Estimated by a model fitted to DFT

Crystal & Functional & Remark & Ideal work of separation [J/m^2] \\
\hline
ZrN(100) on top of Ca$_{3}$SiO(100) & surrogate r²SCAN+rVV10 & this method failed a lab check: work of separation & 0.8 \\